Neural-network predictions for possibly hypothetical materials (not calculations):

ML-r2SCAN+U and HSE06 run on CsCoBr3 in R-3c finished: static dielectric constant ε0 = 7.0
ML-r2SCAN+U and HSE06 run on TiVO3 in C222, orthorhombic finished: static dielectric constant ε0 = 19.1
ML-r2SCANh run on GePa2O5S in Cc, monoclinic finished: static dielectric constant ε0 = 30.7
ML-r2SCAN run on Na5La4Si4O16F in I-4, tetragonal finished: static dielectric constant ε0 = 13.9
ML-r2SCAN+U and HSE06 run on Zn3Ni(OH)6Br2 in R-3m finished: static dielectric constant ε0 = 6.50
ML-r2SCAN run on Ag2HgSiTe2S2 in C2 finished: static dielectric constant ε0 = 15.6
ML-PBEsol+U run on LaSnSbO6 in P4/m, tetragonal finished: static dielectric constant ε0 = 13.6
ML-r2SCAN run on KAg2GaF6 in P-1, triclinic finished: static dielectric constant ε0 = 8.6
ML-r2SCAN run on Ba3TaB4F23 in Pbcn, orthorhombic finished: static dielectric constant ε0 = 6.24
ML-r2SCAN+U, with HSE06's ε∞ run on Mn4SiGeBO13 in Cmcm, orthorhombic finished: static dielectric constant ε0 = 13.7
ML-r2SCAN run on C11H9NO4 in P1 finished: static dielectric constant ε0 = 4.19
ML-r2SCAN and r2SCAN+rVV10 run on Sr2SnSe5 in P21212, orthorhombic finished: static dielectric constant ε0 = 14.4
ML-r2SCAN run on BaGa2Sb2O7 in R32, rhombohedral finished: static dielectric constant ε0 = 9.3
ML-r2SCANh run on V2Bi6W3O23 in C2 finished: static dielectric constant ε0 = 37.2
ML-r2SCAN and r2SCAN+rVV10 run on K2Mg4Ga3Se9 in P-1 finished: static dielectric constant ε0 = 9.9
ML-r2SCAN run on Tl5SbO5 in Cmc21, orthorhombic finished: static dielectric constant ε0 = 21.7
ML-r2SCANh run on Sr9Zr2As18O40 in P1, triclinic finished: static dielectric constant ε0 = 11.2
ML-r2SCAN and HSE06 run on CePdRuO6 in P-31c finished: static dielectric constant ε0 = 24.1
ML-r2SCAN run on ZrFe15P64 in C2 finished: static dielectric constant ε0 = 27.2
ML-r2SCAN run on Pb4Zr3TeO13 in Amm2, orthorhombic finished: static dielectric constant ε0 = 58.1
ML-r2SCAN run on Cs3AuBi4 in Aem2 finished: static dielectric constant ε0 = 14.1
ML-r2SCAN run on Cs6GePd3C6 in P21/c, monoclinic finished: static dielectric constant ε0 = 10.9
ML-r2SCAN and HSE06 run on NaF5 in P1 finished: static dielectric constant ε0 = 5.76
ML-r2SCAN and r2SCAN+rVV10 run on cesium bromide in Fm-3m, cubic finished: static dielectric constant ε0 = 5.00